Estimates for ideal, clean interfaces

Pt(001) on TiO2(110) (rutile structure) by surrogate r2SCAN+rVV10 (remark: this method failed a lab check: a work of adhesion's change between two substrates) -> W_sep 1.12 J/m²